Machine-learning estimates, not calculations

ML-HSE06 predicts that a manganese–titanium defect pair (Mn_Ga–Ti_Ga) in monoclinic Ga2O3 (remark: shallow levels aren't counted) has a (+/0) CTL below the CBM of 1.86 eV.
ML-estimated HSE06 gives a barium–vacancy defect pair (Ba_Zr–Va_Zr) in HfZrO4 (space group Pc, #7) (ordered alloy phase) (remark: shallow levels aren't counted) a (4-/6-) CTL below the CBM of 2.94 eV.
surrogate HSE06 predicts that a lutetium–strontium defect pair (Lu_Zr–Sr_Zr) in m-ZrO2 (remark: shallow levels aren't counted) has a (-/3-) CTL below the CBM of 3.55 eV.
ML-predicted HSE06 gives a sulfur–lithium defect pair (S_O–Li_i) in sapphire (Al2O3) (remark: shallow levels aren't counted) a (5+/3+) CTL below the CBM of 7.9 eV.
ML-HSE06 predicts that an indium–beryllium defect pair (In_Hf–Be_i) in monoclinic HfO2 (remark: shallow levels aren't counted) has a (-/2-) CTL below the CBM of 0.09 eV.
ML-estimated HSE06 predicts that an arsenic–potassium defect pair (As_O–K_Al) in rhombohedral LaAlO3 (remark: shallow levels aren't counted) has a (3+/+) CTL below the CBM of 3.24 eV.
ML-HSE06 predicts that an arsenic–cobalt defect pair (As_O–Co_i) in MgO (space group Fm-3m, #225) (remark: shallow levels aren't counted) has a (3+/2+) CTL below the CBM of 5.21 eV.
estimated HSE06 predicts that O on Si's site next to interstitial Mn in diamond cubic Si (space group Fd-3m) (remark: shallow levels aren't counted) has a (+/0) CTL below the CBM of 0.25 eV.
ML-predicted HSE06 gives a niobium–strontium defect pair (Nb_Ti–Sr_Ti) in anatase (TiO2) (remark: shallow levels aren't counted) a (3+/2+) CTL below the CBM of 2.95 eV.
ML-predicted HSE06 gives Ag on Si's site next to interstitial Be in beta-Si3N4 (space group P63/m) (remark: shallow levels aren't counted) a (0/-) CTL below the CBM of 3.44 eV.
estimated HSE06 predicts that a carbon–silicon defect pair (C_S–Si_S) in tungstenite (WS2) (space group P63/mmc, #194) (remark: shallow levels aren't counted) has a (0/-) CTL below the CBM of 0.63 eV.
ML-estimated HSE06 predicts that a beryllium–silicon defect pair (Be_Ce–Si_Ce) in fluorite CeO2 (remark: shallow levels aren't counted) has a (2-/3-) CTL below the CBM of 0 eV.